Estimates for ideal, clean interfaces

| crystal | functional | remark | work of separation [J/m²] |
|---|---|---|---|
| I4/mcm Co2B(101) on R-3 Y6WO12(01-12) | estimated r2SCAN+rVV10 | this method failed a lab check: work of separation | 1.38 |
| Pm-3n Cr3Si(100)/P42/mnm SnO2(100) | estimated r2SCAN+rVV10 | this method failed a lab check: work of separation | 2.85 |
| Pm-3m LaPd3(100)/I4/mcm Ta2B(211) | estimated r2SCAN+rVV10 | - | 4.27 |
| C2/m TaSb2(001) on Fm-3m Ac(111) | estimated r2SCAN+rVV10 | - | 2.21 |
| Pm-3m ScPd3(111)/Fm-3m Cu(111) | estimated r2SCAN+rVV10 | - | 3.35 |
| P6/mmm ScB2(10-11) on R-3c AlF3(01-12) | estimated r2SCAN+rVV10 | this method failed a lab check: work of separation | 0.7 |
| Im-3m Na(111)/P63/mmc ScAl3C3(0001) | estimated r2SCAN+rVV10 | this method failed a lab check: work of separation | 1.37 |
| Pnnm Pd2B(101) on Cmcm YGe(001) | estimated r2SCAN+rVV10 | - | 2.49 |
| Cmcm NbB(001)/C2/m SrBi2O4(100) | estimated r2SCAN+rVV10 | this method failed a lab check: work of separation | 1.03 |
| Be(0001) bonded to TiSi(001) (FeB type) | estimated r2SCAN+rVV10 | this method has passed no lab check, and failed one on pairs that react | 2.46 |
| Fm-3m Pb(111)/R32 Ni3S2(10-11) | estimated r2SCAN+rVV10 | - | 1.17 |
| R-3c NdAlO3(11-20)/R-3m B6P(10-11) | estimated r2SCAN+rVV10 | - | 2.32 |
| R-3m Ba3As2O8(0001)/Fd-3m ZnGa2O4(111) | estimated r2SCAN+rVV10 | - | 1.89 |
| Pm-3m Pd3Sn(110) on Fm-3m K2Se(110) | estimated r2SCAN+rVV10 | this method failed a lab check: work of separation | 1.3 |
| P63/mmc MnSb(10-10)/R-3m B6P(10-11) | estimated r2SCAN+rVV10 | this method failed a lab check: work of separation | 2.13 |
| Fm-3m SrS(100)/R-3m CuRhO2(10-11) | estimated r2SCAN+rVV10 | - | 0.97 |